Estimates for ideal, clean interfaces

Task: estimate the ML-predicted r²SCAN+rVV10 result for tetragonal TiGa3(001) grown on cubic FeSi(100) (remark: this method failed a lab check: work of separation).
Answer: ideal work of separation 3.74 J m-2

Q: What does ML-predicted r²SCAN+rVV10 give for R-3m Pt2Te3(0001) on Fm-3m K2S(111) (remark: this method failed a lab check: work of separation)?
A: The ideal work of separation is 0.25 J m-2.

Q: What does ML-predicted r²SCAN+rVV10 give for cubic YIr2(100) grown on rhombohedral Ni3S2(01-12)?
A: The ideal work of separation is 3.33 J m-2.

Q: What does ML-predicted r²SCAN+rVV10 give for orthorhombic BaGeO3(001) grown on trigonal Te(10-10)?
A: The ideal work of separation is 0.43 J m-2.